cobalt aluminum germanide (Co₅AlGe₂) (space group I4/mcm, #140)
functional: ML-DFT (r2SCAN)
lowest free-carrier plasma energy: 3.20 eV

potassium tin fluoride (K₂SnF₈) (space group C2/m, #12)
functional: ML-r²SCAN + spin-orbit coupling
valence-band spin-splitting coefficient α: 0.0000 eV Å